Machine-learning estimates, not calculations

- ZrTe(10-10) on top of LaRh2(100): ML-estimated r2SCAN+rVV10 separation work 1.9 J/m^2
- V3Sn(100) on top of LuMg(100): ML-estimated r2SCAN+rVV10 separation work 3.1 J/m^2
- Cd(0001)/V-terminated A15-type V3Si(001): ML-estimated r2SCAN+rVV10 (remark: this method has passed no lab check, and failed one on pairs that react) ideal work of separation (W_sep) 2.3 J/m^2
- I41md NbAs(103) on Ia-3 Gd2O3(110): ML-estimated r2SCAN+rVV10 (remark: this method failed a lab check: work of separation) separation work 1.3 J/m^2
- Ag(111)/rock salt-type VC(110): ML-estimated r2SCAN+rVV10 (remark: this method has passed no lab check, and failed one on pairs that react) ideal work of separation (W_sep) 2.5 J/m^2
- Fe4N(111) on top of Ru(10-10): ML-estimated r2SCAN+rVV10 separation work 5.2 J/m^2
- P6322 Ni3N(0001) on R32 Ni3S2(10-11): ML-estimated r2SCAN+rVV10 separation work 2.8 J/m^2
- Ni3Si(110) on top of ErAuSn(110): ML-estimated r2SCAN+rVV10 (remark: this method failed a lab check: work of separation) separation work 3.6 J/m^2
- Pt(111) on top of CrB(021): ML-estimated r2SCAN+rVV10 separation work 5.5 J/m^2
- P-6m2 ZrTe(10-10) on Ima2 Sr2In2O5(100): ML-estimated r2SCAN+rVV10 (remark: this method failed a lab check: work of separation) separation work 0.9 J/m^2
- TaAs2(20-1) on top of SrNiF6(11-20): ML-estimated r2SCAN+rVV10 (remark: this method failed a lab check: work of separation) separation work 1.3 J/m^2
- Mg(0001)/MoSi-terminated A15-type Mo3Si(001): ML-estimated r2SCAN+rVV10 (remark: this method has passed no lab check, and failed one on pairs that react) ideal work of separation (W_sep) 2.2 J/m^2
- TbMg(100) on top of ErSb(100): ML-estimated r2SCAN+rVV10 separation work 1.9 J/m^2
- InGaSb2(112) [zincblende (110)] on top of ZrSiO4(110): ML-estimated r2SCAN+rVV10 separation work 0.4 J/m^2
- P63/mmc Pm(0001) on Im-3m K(111): ML-estimated r2SCAN+rVV10 separation work 0.6 J/m^2
- TiC(100) on top of NdS(100): ML-estimated r2SCAN+rVV10 separation work 1.3 J/m^2